Approximate values from a learned model for real and hypothetical materials (not calculations).

Formula  Symmetry  Theory  Remark  Result
1L-Bi₂Se₃ in contact with IrTe₂  -  ML-r2SCAN+rVV10  -  unrelaxed W_sep 0.3 J m⁻²
LaAl2Ga6Ag4Pd8  I-4m2  ML-r2SCAN  -  plasma energy 4.5 eV
monoclinic tungsten trioxide-type WO₃(001)/Al(111) interface  -  ML-r2SCAN+rVV10  this method failed a lab check  interface separation energy 1.3 J m⁻²
rhombohedral Mg₂SCl₂  R3̄m, rhombohedral  ML-r2SCAN+rVV10  -  predicted E_g 4.5 eV